Estimates, from a fitted model

compound | ML-estimated band gap [eV]
CaMg2Sb1.25As0.75 [P-3m1], 1.3
SiSb0.8As0.2Te3 [R-3, No. 148], 0.61
Na5La2P3O13, 7.0
RbGdGeSe4, 2.4
MoS0.83Se1.17, 1.7
KTb2Ag3Se5, 1.7
Cs3Bi1.26Ir0.74Br9, 2.0
In2B(AsSe4)3 [P63/m, No. 176], 1.8
Bi0.2Pr0.8SbTeSe2, 0.53
BaSc4As4S, 0.73
MnSrZnMoO6, 2.0
CuHg2Ga0.02Al0.98S4, 1.4
Ba0.08InO6SbSr1.92 [P21/c, No. 14], 4.0
Zn2GeSe4, 2.1
GaAs0.4Sb0.6, 0.72
HfDy2CoO6 [P21/c], 2.8
Cd0.51Al0.49Te0.55P0.45, 2.1
La0.43Ti3Bi3.57O12, 3.6
In0.28Ga0.72P, 2.2
CoFe(BiO3)2, 2.1
Rb3Au0.91Sb1.09Br9, 1.7
Sc1.8Al0.2S3, 2.2
SrBiCl0.98H0.02O2, 3.6
Sb0.94K0.06TlS2, 1.8
TeCl2 (tellurium dichloride), 2.3
NaLu7O11, 5.8
Ta0.95Nb0.05O2, 0.31
GeSe4SrTl2, 1.6
Ca0.98Sr0.02O, 6.9
Cs2SnBr4.95Cl1.05, 3.2
Cd0.85Hg0.15Se, 1.1
Gd3B6As5O24, 5.3